PdAgY (P-6m2, hexagonal) / ML-DFT (r2SCAN) / highest plasma frequency ωp in any direction 5.08 eV
Ba3ZnO4 (R-3c), at 300 K / ML-DFT (r2SCAN) / 90% thermal conductivity accumulation frequency 155 cm⁻¹
Cs3RbInSn3Sb3Te11 (P-1) / ML-hybrid DFT (HSE06) / estimated SOC-corrected band gap 1.07 eV
Rb2BaNa2Ge2BiO9 (P-1, triclinic), at T = 300 K / ML-DFT (r2SCAN) / volumetric specific heat at constant volume 2.06 MJ/(m³ K)
Ga6ZnLa5 (Cmmm, orthorhombic) / ML-DFT (r2SCAN) / optical reflectivity R at 450 nm 64.3 %
Sr2SiO4 (Pbam), at 300 K / ML-DFT (r2SCAN) / κ_lat (grain size 100 nm) 3.50 W/m·K
RhAgRb2Br6 (P-3m1, trigonal) / ML-r2SCAN+rVV10 shifted to the HSE06 gap / direct-transition absorption coefficient α(589 nm) 0.0 per μm
Ca11In2Ga7Sb17 (R-3) / ML-r2SCAN+rVV10 / conduction-band density-of-states effective mass 0.84 m_e
Cr2Fe4O9 (I-43m, cubic) / ML-hybrid DFT (HSE06) / estimated smallest direct gap 3.04 eV
ZrTi2YN4 (Imma, orthorhombic) / ML-DFT (r2SCAN) / mean imaginary dielectric constant ε₂ due to interband transitions at wavelengths of 800 to 2500 nm 14.0
AgZnMn2CsS6 (C2/m, monoclinic) / ML-PBEsol+U / single-crystal elastic constant C13 21 GPa
Sc2C3O9 (R32, rhombohedral) / ML-DFT (r2SCAN) / cohesive energy 6.33 eV per atom
Co2B2PbO8 (Cc, monoclinic) / ML-r2SCAN+U shifted to the HSE06 gap / static refractive index n(0) 2.27
SbO5SF (P2_1/c, monoclinic) / ML-r2SCAN+U+rVV10 and HSE06 / integrated intensity of the strongest infrared absorption band 1156 km/mol
Er3SrRbCl12 (R-3, rhombohedral) / ML-r2SCAN+rVV10 / electron eff. mass (ab plane) 2.63 m_e
Ti (0001)–olivine-structured BeAl2O4 (101) interface / ML-r2SCAN+rVV10 (remark: this method failed a lab check) / adhesion work (no more than twice the surface energy of the metal) 2.61 J m-2